Learned estimates of DFT results for possibly hypothetical materials (not first-principles results):

When the interface of In<sub>0.125</sub>Al<sub>0.875</sub>P with In<sub>0.1875</sub>Ga<sub>0.8125</sub>P, strained to GaAs (110) is calculated with ML-HSE06 + spin-orbit coupling (remark: this method failed a lab check), the hole barrier from the first layer into the second is -0.5 eV.